Machine-learning estimates, not calculations

crystal	system	method	result
monoclinic HfO₂	interstitial Ni adjacent to interstitial F	estimated HSE06 hybrid DFT	binding energy E_b ((Fᵢ–Niᵢ)[2-] formed from Fᵢ[-] + Niᵢ[-], isolated defects minus complex) 0.21 eV
Si	migration of the Al interstitial, 3+ charge state	ML-estimated r2SCAN meta-GGA	migration barrier 0.97 eV